Rough figures, taken from calculations and perturbed at random

Sc on Hf's site next to Ti on Hf's site in monoclinic HfO2 was studied in approximate HSE06, where its binding energy (positive if they attract) (Sc_Hf(-1) + Ti_Hf(-2) → Sc_Hf–Ti_Hf(-3)) equals -0.1 eV.
Within approximate HSE06, nitrogen in place of one carbon atom next to a nitrogen atom occupying a carbon site in 4H-SiC (P63mc) (remark: N_C–N_C(+1) may not be converged) is found to have a E_C − ε(+1/0) of 0.03 eV.